MoN deposited on O-terminated diamond (110) | ML-r²SCAN | specific interfacial energy -4.27 J m-2
RhTe2 deposited on 3C-SiC (110) | ML-r²SCAN | specific interfacial energy 1.90 J m-2
LaOs2 deposited on Si (111) | ML-r²SCAN | specific interfacial energy -0.92 J m-2
Pd5B2 on CdS(10-10) | ML-r²SCAN | specific interfacial energy 0.85 J m-2